Estimated by a model fitted to DFT

BaAg₅(0001) on a Ba₂Nb₅O₉(001) substrate; estimated r2SCAN+rVV10; work of separation: 1.38 J/m²
Fm-3m Au(110) on Cmcm ScGe2(021); estimated r2SCAN+rVV10; work of separation: 2.33 J/m²
CoSi₂(111) on a BiO₂(111) substrate; estimated r2SCAN+rVV10 (remark: this method failed a lab check: work of separation); work of separation: 4.02 J/m²
Cs₂TeBr₆(111) on a Bi₂Te₃(0001) substrate; estimated r2SCAN+rVV10; work of separation: 0.21 J/m²
CoGa(110) on a TbHg(110) substrate; estimated r2SCAN+rVV10; work of separation: 2.52 J/m²
I-42d CuGaS2(110) on Pnma GdGaO3(100); estimated r2SCAN+rVV10; work of separation: 1.33 J/m²
P63/mmc Os(10-10) on Pm-3n Mo3Si(110); estimated r2SCAN+rVV10; work of separation: 5.56 J/m²
ScPt(111) on an Ir(111) substrate; estimated r2SCAN+rVV10; work of separation: 3.91 J/m²
Au(001) in contact with Ti-ended Ti₅Si₃(0001); estimated r2SCAN+rVV10 (remark: this method has passed no lab check, and failed one on pairs that react); work of separation: 3.66 J/m²
LaS(100) on a LaMg(110) substrate; estimated r2SCAN+rVV10; work of separation: 0.97 J/m²
Pbcn W2C(010) on Fm-3m TiC(100); estimated r2SCAN+rVV10; work of separation: 3.72 J/m²
Nb₃Ge(111) on a CaAgP(0001) substrate; estimated r2SCAN+rVV10 (remark: this method failed a lab check: work of separation); work of separation: 1.53 J/m²
TiN(001) in contact with Al-ended Nb₂AlC(0001); estimated r2SCAN+rVV10 (remark: this method has passed no lab check, and failed one on pairs that react); work of separation: 1.69 J/m²
TiSi(001) on a Pd₂Si(0001) substrate; estimated r2SCAN+rVV10; work of separation: 3.06 J/m²
P42/mnm Ti2N(110) on Pmmn Ag3Sn(100); estimated r2SCAN+rVV10; work of separation: 3.06 J/m²
ScNi₂(111) on an YOF(0001) substrate; estimated r2SCAN+rVV10 (remark: this method failed a lab check: work of separation); work of separation: 0.89 J/m²
YCu₅(10-10) on a TiSe₂(0001) substrate; estimated r2SCAN+rVV10; work of separation: 1.98 J/m²
TmTl(111) on a K₃Bi(0001) substrate; estimated r2SCAN+rVV10 (remark: this method failed a lab check: work of separation); work of separation: 0.75 J/m²
Cmcm NiB(110) on I4/mmm TiGa3(112); estimated r2SCAN+rVV10; work of separation: 3.15 J/m²
TiB(101) on a Th(111) substrate; estimated r2SCAN+rVV10; work of separation: 3.17 J/m²
Cu(111) on a ZnPdF₆(0001) substrate; estimated r2SCAN+rVV10 (remark: this method failed a lab check: work of separation); work of separation: 2.34 J/m²
Pm-3m HoTl(111) on P6/mmm FeSn(0001); estimated r2SCAN+rVV10; work of separation: 2.89 J/m²
Zr₃Si(100) on a TbZn(100) substrate; estimated r2SCAN+rVV10; work of separation: 2.98 J/m²
Fd-3m Bi2Ru2O7(100) on R-3m BaGeF6(10-10); estimated r2SCAN+rVV10 (remark: this method failed a lab check: work of separation); work of separation: 0.45 J/m²
CoAl(110) in contact with CeO₂(111); estimated r2SCAN+rVV10 (remark: this method failed a lab check: a work of adhesion's change between two substrates); work of separation: 1.88 J/m²
Pd(110) on a Mo₃B₂(100) substrate; estimated r2SCAN+rVV10; work of separation: 4.73 J/m²
AlNbO₄(110) on a CsAuCl₃(112) substrate; estimated r2SCAN+rVV10; work of separation: 0.47 J/m²
NbTe₂(20-1) on a PtAl(100) substrate; estimated r2SCAN+rVV10; work of separation: 0.93 J/m²
cubic ZnS(110) on a CuPN₂(101) substrate; estimated r2SCAN+rVV10; work of separation: 0.85 J/m²
Li(110) on a Pd₂B(110) substrate; estimated r2SCAN+rVV10; work of separation: 2.43 J/m²
Li(110) on YF3(111) (β-YF3 structure); estimated r2SCAN+rVV10 (remark: this method failed a lab check: a work of adhesion's change between two substrates); work of separation: 1.04 J/m²
MgS(100) on a ZnGeP₂(100) substrate; estimated r2SCAN+rVV10; work of separation: 0.82 J/m²